Estimates, from a fitted model

The reference value for the ML-estimated volume modulus of Fe0.9Ni0.1 is 115 GPa.
The reference value for the ML-estimated thermal conductivity λ of Al54Ni17 is 47.1 W/(m K).
The reference value for the ML-estimated band gap of Rb2AgBiCl4I2 is 2.30 electron-volts.
The reference value for the ML-estimated refractive index of Cs3NaFeCl6 is 1.63.